# Surrogate-model predictions for real and hypothetical materials

When amorphous Ge28Bi19Te27S26 is calculated with ML-r²SCAN+D3 (remark: a learned potential made the glass), the formation energy is -0.14 eV/atom.
We ran ML-r²SCAN+D3 on Si₂₃Sb₁₂Te₆₅ glass (remark: a learned potential made the glass) and found that its formation energy is 0.01 eV/atom.
We ran ML-DFT-r2SCAN on 31.1Y₂O₃-27Sc₂O₃-36.1SiO₂-5.7La₂O₃ glass (mol%) (remark: a learned potential made the glass) and found that its formation energy is -3.47 eV/atom.
We ran ML-r²SCAN+D3 on Ge₃₇S₅Se₅₈ glass (remark: a learned potential made the glass) and found that its formation energy is -0.18 eV/atom.
We ran ML-r²SCAN+D3 on As₃₀Ge₁₆Te₇Se₂₉S₁₈ glass (remark: a learned potential made the glass) and found that its formation energy is -0.07 eV/atom.
We ran ML-DFT-r2SCAN on amorphous Al43Y31Sc26 oxynitride with 23% N (remark: a learned potential made the glass) and found that its formation energy is -2.93 eV/atom.
We ran ML-r²SCAN+D3 on Ge₁₉As₁₂Se₆₉ glass (remark: a learned potential made the glass) and found that its formation energy is -0.11 eV/atom.
We ran ML-DFT-r2SCAN on 55.9Al₂O₃-24.3Ta₂O₅-19.8SiO₂ glass (mol%) (remark: a learned potential made the glass) and found that its formation energy is -3.04 eV/atom.
We ran ML-r²SCAN+D3 on Ge₁₉Ga₁₂S₆₉ glass (remark: a learned potential made the glass) and found that its formation energy is -0.32 eV/atom.
We ran ML-r²SCAN+D3 on amorphous Ge25Se52S23 (remark: a learned potential made the glass) and found that its formation energy is -0.15 eV/atom.
We ran ML-DFT-r2SCAN on 59.1SiO₂-34.2SrO-3.6Al₂O₃-3.1TiO₂ glass (mol%) (remark: a learned potential made the glass) and found that its formation energy is -3.10 eV/atom.
We ran ML-r²SCAN+D3 on As₃₅Ga₁₉S₄₆ glass (remark: a learned potential made the glass) and found that its formation energy is -0.29 eV/atom.
When Si₀.₆₁Y₀.₂₂Ta₀.₁₇O₁.₀₉₃N₀.₅₈₈ glass is calculated with ML-DFT-r2SCAN (remark: a learned potential made the glass), the formation energy is -2.39 eV/atom.
When 72.8SiO₂-24.6SrO-2.6Sc₂O₃ glass (mol%) is calculated with ML-DFT-r2SCAN (remark: a learned potential made the glass), the formation energy is -3.06 eV/atom.
We ran ML-r²SCAN+D3 on amorphous Ge26Si10Se49Te15 (remark: a learned potential made the glass) and found that its formation energy is -0.18 eV/atom.
When Al₀.₇Si₀.₂₅Y₀.₀₅O₁.₁₄₂N₀.₃₂₂ glass is calculated with ML-DFT-r2SCAN (remark: a learned potential made the glass), the formation energy is -2.64 eV/atom.
When amorphous Ta18Ti16O44.2N21.8 is calculated with ML-DFT-r2SCAN (remark: a learned potential made the glass), the formation energy is -2.08 eV/atom.
When As₁₅Ga₁₁Si₄₉S₂₅ glass is calculated with ML-r²SCAN+D3 (remark: a learned potential made the glass), the formation energy is -0.32 eV/atom.
When amorphous Si64Ti24Al12 oxynitride with 34% N is calculated with ML-DFT-r2SCAN (remark: a learned potential made the glass), the formation energy is -2.26 eV/atom.
We ran ML-DFT-r2SCAN on amorphous Y51Si49 oxide (remark: a learned potential made the glass) and found that its formation energy is -3.39 eV/atom.
When amorphous Si34As7S59 is calculated with ML-r²SCAN+D3 (remark: a learned potential made the glass), the formation energy is -0.52 eV/atom.
We ran ML-r²SCAN+D3 on As₂₉Ga₈Te₄₈Si₁₅ glass (remark: a learned potential made the glass) and found that its formation energy is 0.01 eV/atom.
We ran ML-r²SCAN+D3 on Ga₁₉Sb₅Se₆₆S₁₀ glass (remark: a learned potential made the glass) and found that its formation energy is -0.24 eV/atom.
When Si₀.₆₁Y₀.₃₅Al₀.₀₄O₁.₂₄₇N₀.₃₇₂ glass is calculated with ML-DFT-r2SCAN (remark: a learned potential made the glass), the formation energy is -2.77 eV/atom.
When Ge₁₆As₂₇Te₄₈Se₉ glass is calculated with ML-r²SCAN+D3 (remark: a learned potential made the glass), the formation energy is 0.07 eV/atom.
When Ge₁₉S₆₆Se₁₅ glass is calculated with ML-r²SCAN+D3 (remark: a learned potential made the glass), the formation energy is -0.10 eV/atom.
We ran ML-DFT-r2SCAN on amorphous Mg50Ti25Ge13Ta12 oxide (remark: a learned potential made the glass) and found that its formation energy is -2.84 eV/atom.
When Si₀.₇Sr₀.₃O₁.₅₂₈N₀.₁₁₅ glass is calculated with ML-DFT-r2SCAN (remark: a learned potential made the glass), the formation energy is -2.90 eV/atom.
We ran ML-DFT-r2SCAN on amorphous Sb61La39 oxynitride with 27% N (remark: a learned potential made the glass) and found that its formation energy is -1.97 eV/atom.
When amorphous Al51As37La12 oxynitride with 18% N is calculated with ML-DFT-r2SCAN (remark: a learned potential made the glass), the formation energy is -2.49 eV/atom.
We ran ML-DFT-r2SCAN on amorphous Si72Ta28 oxide (remark: a learned potential made the glass) and found that its formation energy is -2.92 eV/atom.
We ran ML-r²SCAN+D3 on amorphous S6Si5Se77Te12 (remark: a learned potential made the glass) and found that its formation energy is 0.02 eV/atom.